Values estimated by a neural network (not calculations)

[ML-r2SCAN meta-GGA] GaMgNi2 [Fm-3m, No. 225]: bulk modulus under hydrostatic loading = 138 GPa
[ML-r2SCAN meta-GGA] MgGe2 [Cmcm]: spectral reflectance R(λ) at 450 nm = 57 %